ML estimates for possibly hypothetical materials (not calculations)

ML-r2SCAN run on film of VAu₂ on AlGaN₂(000-1) finished: interface energy = 1.47 J/m²
ML-r2SCAN run on A15 Ta, dilute Hf impurity finished: heat of solution from its element = 0.40 eV
ML-r2SCAN run on Sc₄CAs in P2₁/m finished: resistivity at 300 K = 101 μΩ cm
an ML model of a dielectric-dependent hybrid + SOC run on Ba₀.₅Pb₀.₅TiO₃/Na₀.₅Ag₀.₅TaO₃ interface on a (001) SrTiO₃ substrate (remark: this method failed a lab check) finished: hole barrier from the first layer into the second = 0.61 eV
ML-r²SCAN+rVV10 run on HgPSe₂S in P-1 finished: bulk modulus = 22.5 GPa
ML-r2SCAN run on Ag alloyed with Hf (T = 700 K) finished: free energy of segregation to grain boundaries = -0.08 eV
an ML model of a dielectric-dependent hybrid + SOC run on BaZr₀.₂₅Ge₀.₇₅O₃/LaAl₀.₅Y₀.₅O₃ interface on a (001) Ba₀.₅Pb₀.₅Hf₀.₇₅Sn₀.₂₅O₃ substrate (remark: this method failed a lab check) finished: electron barrier from the first layer into the second = 3.13 eV
ML-r²SCAN+rVV10 run on Mg3Ga8Cu2Se16 in Pnma finished: bulk modulus = 45.9 GPa
ML-r²SCAN+rVV10 run on In₂Ga₂GeSiAs₄ in C2 finished: hole mass = 0.35 m_e
ML-r2SCAN run on film of ZrOs₂ on ZnO(000-1) finished: interface energy = -2.64 J/m²
ML-HSE06 + SOC run on InAlP (In content 31.25%)/Al₀.₂₅Ga₀.₇₅As₀.₆₂₅Sb₀.₃₇₅ interface on a (001) GaAs substrate (remark: this method failed a lab check) finished: hole barrier from the first layer into the second = -1.26 eV
ML-r2SCAN run on a-TiO₂-Nb₂O₅ (molar ratio 88.3:11.7) (remark: a learned potential made the glass) finished: static dielectric constant = 31.0
ML-r²SCAN+rVV10 run on Ag₆CaBr₆F₂ in Fm-3m finished: mean electron effective mass = 0.29 electron masses
ML-r²SCAN+U+rVV10 run on CoF₂·6H₂O in C2/m finished: formation energy = -1.28 eV per atom
ML-r²SCAN+rVV10 run on TlAlGa₂I₄ in P2/m finished: formation energy = -0.36 eV per atom
ML-r²SCAN+rVV10 run on a-Y₀.₄₁Al₀.₃₂Si₀.₂₇O₁.₃₆N₀.₁₉ (remark: a learned potential made the glass) finished: Young's modulus = 115 GPa